ML estimates for materials that may not exist.

Calculations on amorphous Lu$_{2}$O$_{3}$-HfO$_{2}$-MgO-SiO$_{2}$ (molar ratio 27.4:29.3:21.7:21.7) with ML-r2SCAN with HSE06's shift (remark: a learned potential made the glass; this method failed a lab check) yield an index of refraction (n) for 633 nm light of 1.891.
With ML-r2SCAN with HSE06's shift, we obtain for amorphous Ta$_{2}$O$_{5}$-MgO-HfO$_{2}$ (molar ratio 29:36.1:34.8) (remark: a learned potential made the glass; this method failed a lab check) an index of refraction (n) for 633 nm light of 2.024.
With ML-r2SCAN with HSE06's shift, we obtain for amorphous In$_{2}$O$_{3}$-Al$_{2}$O$_{3}$-SnO$_{2}$ (molar ratio 47.1:18.2:34.7) (remark: a learned potential made the glass; this method failed a lab check) an index of refraction (n) for 633 nm light of 2.017.
Calculations on amorphous Co$_{40}$Mg$_{39}$H$_{21}$ (mass density 2.102 g cm⁻³) with ML-r2SCAN with HSE06's shift (remark: a learned potential made the glass; this method failed a lab check) yield an index of refraction (n) for 633 nm light of 2.376.
Calculations on amorphous HfO$_{2}$-In$_{2}$O$_{3}$-SiO$_{2}$-P$_{2}$O$_{5}$ (molar ratio 57.9:27.6:10.5:3.9) with ML-r2SCAN with HSE06's shift (remark: a learned potential made the glass; this method failed a lab check) yield an index of refraction (n) for 633 nm light of 1.990.
With ML-r2SCAN with HSE06's shift, we obtain for amorphous Te59Al21La20 oxide (remark: a learned potential made the glass; this method failed a lab check) an index of refraction (n) for 633 nm light of 2.017.
Calculations on amorphous Si65In35 oxide with ML-r2SCAN with HSE06's shift (remark: a learned potential made the glass; this method failed a lab check) yield an index of refraction (n) for 633 nm light of 1.663.
Calculations on amorphous Al$_{2}$O$_{3}$-Bi$_{2}$O$_{3}$-Sc$_{2}$O$_{3}$ (molar ratio 64:30:6) with ML-r2SCAN with HSE06's shift (remark: a learned potential made the glass; this method failed a lab check) yield an index of refraction (n) for 633 nm light of 1.992.
Calculations on amorphous In76Zn18Si6 oxide with ML-r2SCAN with HSE06's shift (remark: a learned potential made the glass; this method failed a lab check) yield an index of refraction (n) for 633 nm light of 2.094.
With ML-r2SCAN with HSE06's shift, we obtain for amorphous Si$_{85}$W$_{9}$B$_{6}$ (mass density 2.123 g cm⁻³) (remark: a learned potential made the glass; this method failed a lab check) an index of refraction (n) for 633 nm light of 3.82.
Calculations on amorphous SiO$_{2}$-La$_{2}$O$_{3}$-Ga$_{2}$O$_{3}$ (molar ratio 71:18.7:10.3) with ML-r2SCAN with HSE06's shift (remark: a learned potential made the glass; this method failed a lab check) yield an index of refraction (n) for 633 nm light of 1.720.
With ML-r2SCAN with HSE06's shift, we obtain for non-crystalline Te-Hf-La-O-N (cation ratio Te:Hf:La = 58:34:8, N/(N+O) = 0.56) (remark: a learned potential made the glass; this method failed a lab check) an index of refraction (n) for 633 nm light of 2.467.
With ML-r2SCAN with HSE06's shift, we obtain for amorphous Zn52W26In22 oxide (remark: a learned potential made the glass; this method failed a lab check) an index of refraction (n) for 633 nm light of 2.025.
With ML-r2SCAN with HSE06's shift, we obtain for amorphous Si$_{0.39}$P$_{0.35}$B$_{0.26}$O$_{1.64}$N$_{0.27}$ (remark: a learned potential made the glass; this method failed a lab check) an index of refraction (n) for 633 nm light of 1.552.
Calculations on amorphous Si58B42 oxide with ML-r2SCAN with HSE06's shift (remark: a learned potential made the glass; this method failed a lab check) yield an index of refraction (n) for 633 nm light of 1.459.
With ML-r2SCAN with HSE06's shift, we obtain for amorphous SiO$_{2}$-Y$_{2}$O$_{3}$-Al$_{2}$O$_{3}$ (molar ratio 65.8:24.8:9.4) (remark: a learned potential made the glass; this method failed a lab check) an index of refraction (n) for 633 nm light of 1.707.
With ML-r2SCAN with HSE06's shift, we obtain for amorphous GeO$_{2}$-ZrO$_{2}$-SiO$_{2}$ (molar ratio 53:40:7) (remark: a learned potential made the glass; this method failed a lab check) an index of refraction (n) for 633 nm light of 1.871.
With ML-r2SCAN with HSE06's shift, we obtain for amorphous La$_{2}$O$_{3}$-TeO$_{2}$-TiO$_{2}$-Ga$_{2}$O$_{3}$ (molar ratio 58.2:24.6:11.5:5.7) (remark: a learned potential made the glass; this method failed a lab check) an index of refraction (n) for 633 nm light of 2.071.
With ML-r2SCAN with HSE06's shift, we obtain for amorphous SiO$_{2}$-SnO$_{2}$ (molar ratio 94:6) (remark: a learned potential made the glass; this method failed a lab check) an index of refraction (n) for 633 nm light of 1.493.
With ML-r2SCAN with HSE06's shift, we obtain for amorphous Al57Hf35Nb8 oxide (remark: a learned potential made the glass; this method failed a lab check) an index of refraction (n) for 633 nm light of 1.908.
With ML-r2SCAN with HSE06's shift, we obtain for amorphous Ta55Hf27Si18 oxide (remark: a learned potential made the glass; this method failed a lab check) an index of refraction (n) for 633 nm light of 1.973.
With ML-r2SCAN with HSE06's shift, we obtain for amorphous PbO-GeO$_{2}$ (molar ratio 77:23) (remark: a learned potential made the glass; this method failed a lab check) an index of refraction (n) for 633 nm light of 2.237.
Calculations on amorphous Si$_{55}$B$_{20}$Ni$_{16}$C$_{9}$ (mass density 2.261 g cm⁻³) with ML-r2SCAN with HSE06's shift (remark: a learned potential made the glass; this method failed a lab check) yield an index of refraction (n) for 633 nm light of 3.45.
With ML-r2SCAN with HSE06's shift, we obtain for amorphous Sc$_{0.4}$Al$_{0.23}$Zr$_{0.22}$Hf$_{0.15}$O$_{0.74}$N$_{0.63}$ (remark: a learned potential made the glass; this method failed a lab check) an index of refraction (n) for 633 nm light of 2.365.
Calculations on amorphous Si74Zn26 oxide with ML-r2SCAN with HSE06's shift (remark: a learned potential made the glass; this method failed a lab check) yield an index of refraction (n) for 633 nm light of 1.541.
With ML-r2SCAN with HSE06's shift, we obtain for amorphous ZnO-WO$_{3}$-GeO$_{2}$ (molar ratio 76:15:9) (remark: a learned potential made the glass; this method failed a lab check) an index of refraction (n) for 633 nm light of 1.990.
Calculations on amorphous Si$_{0.56}$Ga$_{0.44}$O$_{1.32}$N$_{0.31}$ with ML-r2SCAN with HSE06's shift (remark: a learned potential made the glass; this method failed a lab check) yield an index of refraction (n) for 633 nm light of 1.727.
Calculations on amorphous Al$_{2}$O$_{3}$-ZrO$_{2}$-CaO (molar ratio 33.3:52:14.7) with ML-r2SCAN with HSE06's shift (remark: a learned potential made the glass; this method failed a lab check) yield an index of refraction (n) for 633 nm light of 1.909.
With ML-r2SCAN with HSE06's shift, we obtain for amorphous Hf90Mo10 oxide (remark: a learned potential made the glass; this method failed a lab check) an index of refraction (n) for 633 nm light of 2.101.
Calculations on amorphous Zn39Au28La21Zr12 oxide with ML-r2SCAN with HSE06's shift (remark: a learned potential made the glass; this method failed a lab check) yield an index of refraction (n) for 633 nm light of 2.143.
With ML-r2SCAN with HSE06's shift, we obtain for amorphous HfO$_{2}$-ZrO$_{2}$-SiO$_{2}$ (molar ratio 39:31:30) (remark: a learned potential made the glass; this method failed a lab check) an index of refraction (n) for 633 nm light of 1.938.
Calculations on amorphous Ta75Hf15Ti10 oxide with ML-r2SCAN with HSE06's shift (remark: a learned potential made the glass; this method failed a lab check) yield an index of refraction (n) for 633 nm light of 2.123.